# Approximate values from a learned model for materials that may not exist

Task: estimate the ML-r2SCAN+U and HSE06 result for SiV3O9 (Cc).
Answer: size of hydrostatic d 1.69 pC/N

Q: What does ML-r²SCAN give for PdCo5Zn7 (Imm2)?
A: The spin polarisation at Fermi level is -18 %.

Task: estimate the ML-r²SCAN result for Na2PuN2 (P-3m1).
Answer: spin polarisation of current 100 %

Q: What does ML-r2SCAN + SOC give for KLuMgO3 (Cmcm)?
A: The conduction spin splitting coefficient α is 0.0000 eV Å.